Estimates, from a fitted model

Columns: ML-estimated coefficient of thermal conductivity [W/(m K)]; ML-estimated melting point T_m [kelvin]; ML-estimated Debye temperature [K]; ML-estimated bulk modulus [GPa]
LiY$_{0.24}$Lu$_{0.76}$F$_{4}$ | 3.80 1127 370 85
Ce$_{0.89}$Nd$_{0.11}$O$_{1.875}$ | 7.6 2677 445 192
NdLiS$_{2}$ | 1.99 1722 313 51
S$_{6}$Ta$_{2}$Ti | 5.3 1557 267 51
LaCuSe$_{0.8}$S$_{0.2}$O (P4/nmm) | 2.02 1721 291 82
TlBaO$_{2}$ | 1.44 1389 224 77
Ba0.6Sr0.4F2 | 3.35 1568 308 59
Ge$_{3}$Si$_{2}$Te$_{6}$ (P$\bar{3}$1c) | 0.98 729 170 27.9